# ML estimates

rhombohedral AlCrO4F [R3m]
functional: ML-HSE06 hybrid DFT
estimated energy band gap: 3.88 eV

rhombohedral ordered MgTe0.25S0.75 [R3m]
functional: ML-GW (G₀W₀@r²SCAN)
estimated energy band gap: 2.93 eV

tetragonal KLi2SbS4 [I-42m]
functional: ML-HSE06+D3
estimated energy band gap: 3.28 eV

trigonal K2TcO3F3 [P3m1]
functional: ML-HSE06 hybrid DFT
estimated energy band gap: 4.48 eV

Ag3Cd4SbS8 [P-43m]
functional: ML-HSE06 hybrid DFT
estimated energy band gap: 0.76 eV

rhombohedral AlGa2Bi3S9 [R3m]
functional: ML-HSE06 hybrid DFT
estimated energy band gap: 1.83 eV

Ca3PbSe4 [I4/mmm]
functional: ML-HSE06 hybrid DFT
estimated energy band gap: 1.83 eV

orthorhombic Na2LiAuH4 [Pmn21]
functional: ML-HSE06+D3
estimated energy band gap: 2.84 eV

tetragonal SnCd16Zn15Se32 [I-4m2]
functional: ML-HSEsol
estimated energy band gap: 1.01 eV

KSrAlH6 [F-43m]
functional: ML-HSE06 hybrid DFT
estimated energy band gap: 3.51 eV

triclinic Cs8Ag8Bi7AlCl40 [P-1]
functional: ML-HSEsol
estimated energy band gap: 3.40 eV

Er2GaTe [Cmcm]
functional: ML-HSE06 hybrid DFT
remark: 4f levels left out
estimated energy band gap: 0.00 eV

orthorhombic Sr2Ga2O5 [Pbca]
functional: ML-DD-r²SCANH with spin-orbit coupling
estimated energy band gap: 6.34 eV

monoclinic Zr3N7P4 [C2/m]
functional: ML-HSE06 hybrid DFT
estimated energy band gap: 0.00 eV

triclinic K4Ni(Cl3)6·2H2O [P-1]
functional: ML-HSE06 hybrid DFT
estimated energy band gap: 1.63 eV

C10H18N2O7Zn [P-1]
functional: ML-HSE06 hybrid DFT
estimated energy band gap: 4.95 eV

monoclinic MgH2Cl2 [C2/m]
functional: ML-HSE06 hybrid DFT
estimated energy band gap: 7.35 eV

tetragonal Ba2Ga6GeTe12 [I-4]
functional: ML-G0W0 with spin-orbit coupling
estimated energy band gap: 1.59 eV

rhombohedral Sr5CdGaBiO10 [R-3]
functional: ML-DD-r²SCANH with spin-orbit coupling
estimated energy band gap: 3.79 eV

monoclinic BaMnP2O7 [P21/c]
functional: ML-HSE06 hybrid DFT
estimated energy band gap: 5.44 eV

LiPaSn3PbS13 [P-1]
functional: ML-HSE06 hybrid DFT
estimated energy band gap: 1.87 eV

monoclinic DyCuO2 [C2/c]
functional: ML-DD-RSH-CAM with spin-orbit coupling
remark: 4f levels left out
estimated energy band gap: 4.59 eV

rhombohedral Ni2ScTiS6 [R3]
functional: ML-HSE06 hybrid DFT
estimated energy band gap: 0.00 eV

trigonal Sn2Te3 [P-31c]
functional: ML-HSE06 hybrid DFT
estimated energy band gap: 0.00 eV